{"compound": "AgSc on amorphous Al2O3", "method": "ML-r2SCAN meta-GGA", "remark": "a learned potential made the glass; this method failed a lab check", "effective work function (EWF) [eV]": 3.47}
{"compound": "Pd3Ta on amorphous HfO2 with 2 O/nm² between them", "method": "ML-r2SCAN meta-GGA", "remark": "a learned potential made the glass; this method failed a lab check", "effective work function (EWF) [eV]": 4.49}
{"compound": "Ir3Tl/a-SiO2 stack", "method": "ML-r2SCAN meta-GGA", "remark": "a learned potential made the glass; this method failed a lab check", "effective work function (EWF) [eV]": 4.09}
{"compound": "crystalline VBe on amorphous Al2O3", "method": "ML-r2SCAN meta-GGA", "remark": "a learned potential made the glass; this method failed a lab check", "effective work function (EWF) [eV]": 3.98}
{"compound": "crystalline Mo3ZrRu4/a-HfSiO4 stack", "method": "ML-r2SCAN meta-GGA", "remark": "a learned potential made the glass; this method failed a lab check", "effective work function (EWF) [eV]": 4.32}
{"compound": "MoRu/a-HfSiO4 stack", "method": "ML-r2SCAN meta-GGA", "remark": "a learned potential made the glass; this method failed a lab check", "effective work function (EWF) [eV]": 4.30}
{"compound": "crystalline Pd3TiN4 on amorphous Al2O3 with 2 O/nm² between them", "method": "ML-r2SCAN meta-GGA", "remark": "a learned potential made the glass; this method failed a lab check", "effective work function (EWF) [eV]": 4.66}
{"compound": "NiIr/a-HfO2 stack", "method": "ML-r2SCAN meta-GGA", "remark": "a learned potential made the glass; this method failed a lab check", "effective work function (EWF) [eV]": 4.55}
{"compound": "AuCa/a-HfSiO4 stack, with 4.5 interfacial O atoms per nm²", "method": "ML-r2SCAN meta-GGA", "remark": "a learned potential made the glass; this method failed a lab check", "effective work function (EWF) [eV]": 4.03}
{"compound": "Bi3Cu/a-HfO2 stack", "method": "ML-r2SCAN meta-GGA", "remark": "a learned potential made the glass; this method failed a lab check", "effective work function (EWF) [eV]": 4.43}
{"compound": "Tl/a-Al2O3 stack", "method": "ML-r2SCAN meta-GGA", "remark": "a learned potential made the glass; this method failed a lab check", "effective work function (EWF) [eV]": 3.74}
{"compound": "Cd3Ti/a-Al2O3 stack, with 4.5 interfacial O atoms per nm²", "method": "ML-r2SCAN meta-GGA", "remark": "a learned potential made the glass; this method failed a lab check", "effective work function (EWF) [eV]": 4.31}
{"compound": "Ag3Y on amorphous ZrO2 with 4.5 O/nm² between them", "method": "ML-r2SCAN meta-GGA", "remark": "a learned potential made the glass; this method failed a lab check", "effective work function (EWF) [eV]": 3.94}
{"compound": "crystalline Hf3Ti/a-SiO2 stack", "method": "ML-r2SCAN meta-GGA", "remark": "a learned potential made the glass; this method failed a lab check", "effective work function (EWF) [eV]": 3.64}
{"compound": "largely disordered Pt3Sr/a-Al2O3 stack", "method": "ML-r2SCAN meta-GGA", "remark": "a learned potential made the glass; this method failed a lab check", "effective work function (EWF) [eV]": 4.06}
{"compound": "crystalline Hf3WC4/a-ZrO2 stack", "method": "ML-r2SCAN meta-GGA", "remark": "a learned potential made the glass; this method failed a lab check", "effective work function (EWF) [eV]": 3.89}